Machine-learning estimates, not calculations

bixbyite In2O3, Li_In-P_O pair; surrogate HSE06; complex binding energy, Li_In(-2) + P_O(+5) → Li_In–P_O(+3) 4.92 eV
zinc-blende GaP (F-43m), complex of the Se_P substitutional defect and Ta substituting for Ga at nearest-neighbour separation; estimated HSE06; pair binding energy at total charge +2 -0.27 eV
4H-SiC, substitutional B on the C site directly beside the Na interstitial; ML-predicted HSE06; binding energy (positive if they attract) (B_C(-1) + Na_i(+1) → B_C–Na_i(0)) 0.85 eV
alpha-Ge, single N atom replacing Ge with P substituting for Ge as its nearest neighbour; ML-estimated HSE06; charge-neutral pair binding energy 1.47 eV
bulk 2H-WS2, substitutional Ba on the W site as a nearest neighbour of F on the S sublattice; surrogate HSE06; pair binding energy for a Fermi level at the valence band's top 1.92 eV
monoclinic ZrO2, Lu-on-Zr substitution next to one Si atom in place of a host O atom; ML-estimated HSE06; charge-neutral pair binding energy 2.91 eV
h-BN (P63/mmc), Ca occupying one B site paired with O on the N sublattice at nearest-neighbour distance; surrogate HSE06; Fermi-level-dependent binding energy at the valence band's top 1.27 eV
polar orthorhombic HfO2, Br on the O site paired with substitutional Ta on the Hf sublattice; estimated HSE06; fixed-charge binding energy for Br_O(-1) + Ta_Hf(-1) → Br_O–Ta_Hf(-2) 1.25 eV
rutile GeO2 (P42/mnm), Ga_Ge-Ga_Ge complex; ML-estimated HSE06; complex binding energy with E_F at mid-gap -0.44 eV
α-GaN, Ti in place of one Ga atom paired with interstitial F; estimated HSE06; complex binding energy for total charge +1 0.54 eV
A-type La2O3, C_O-Na_i complex; ML-HSE06; binding energy of the complex formed via C_O(+4) + Na_i(+1) → C_O–Na_i(+5) -0.23 eV
HfZrO4 (Pc), N occupying one O site paired with the V_Zr defect at nearest-neighbour distance, an ordered alloy; estimated HSE06; binding energy (Fermi level at the host's own trapped hole's level) 3.69 eV
zinc-blende AlAs, Fe on Al's site next to a vacancy of As; ML-HSE06; binding energy of the -2 complex 0.61 eV
α-Al2O3, Al on O's site next to K on Al's site; ML-predicted HSE06; binding energy for E_F pinned at the conduction band's bottom -0.22 eV
2H-WSe2, substitutional Ti on the W sublattice beside Ta at a W site; ML-predicted HSE06; binding energy of the pair in charge state -2 -0.51 eV
silicon, interstitial H next to interstitial Na; ML-HSE06; defect-pair binding energy for H_i(+1) + Na_i(+1) → H_i–Na_i(+2) -0.32 eV
wurtzite AlN, P on the N sublattice with a single K atom replacing Al as its nearest neighbour; ML-HSE06; binding energy of the pair in charge state +4 3.64 eV
cubic BAs (F-43m), Hf_B-Be_i complex; ML-HSE06; complex binding energy with E_F at the valence band's top 0.29 eV
zircon (ZrSiO4), As_O-Sn_Si complex; estimated HSE06; binding energy (positive if they attract) (As_O(+1) + Sn_Si(0) → As_O–Sn_Si(+1)) 0.61 eV
beta-Si3N4, Sn replacing a Si atom beside Ge at a Si site; surrogate HSE06; neutral-state association energy -0.09 eV
CaF2 (Fm-3m), Ge_Ca-N_F complex; surrogate HSE06; stabilization energy of the pair in Ge_Ca(-2) + N_F(-2) → Ge_Ca–N_F(-4) -0.44 eV
wurtzite ZnO, nearest-neighbour pair of the Ta_Zn substitutional defect and the Sn_Zn substitutional defect; ML-HSE06; binding energy (positive if they attract) (Sn_Zn(+2) + Ta_Zn(+3) → Sn_Zn–Ta_Zn(+5)) -2.21 eV
zinc-blende SiGe, Li atom at an interstitial site beside Bi in place of one Si atom, an ordered alloy; ML-predicted HSE06; binding energy, neutral complex from neutral partners 0.69 eV
tetragonal SrTiO3 (I4/mcm), complex of Co at an interstitial site and a vacant O site at nearest-neighbour separation; ML-predicted HSE06; binding energy of the +3 complex 0.18 eV
bixbyite Y2O3, C at a site normally held by Y next to an interstitial Na atom; estimated HSE06; binding energy in the neutral charge state 3 eV
zinc-blende GaAs (F-43m), Si in place of one Ga atom paired with a N atom at an interstitial site; ML-predicted HSE06; binding energy (positive if they attract) (Si_Ga(+1) + N_i(-1) → Si_Ga–N_i(0)) 0.96 eV
beta-Ga2O3, La-on-Ga substitution next to Li at a site normally held by Ga; ML-predicted HSE06; binding energy for La_Ga(0) + Li_Ga(+1) → La_Ga–Li_Ga(+1) 1.21 eV
InGaZnO4 (P2/m), complex of a Na_In substitution and Ti on the In site, an ordered alloy; surrogate HSE06; neutral complex dissociation energy 3.04 eV
ZnTe (F-43m), first-neighbour pair formed by the Zr-on-Zn substitution and Al at a site normally held by Zn; estimated HSE06; binding energy when E_F lies at mid-gap -0.2 eV
α-quartz SiO2, Be on Si's site next to P on Si's site; ML-HSE06; binding energy, neutral complex from neutral partners 5.9 eV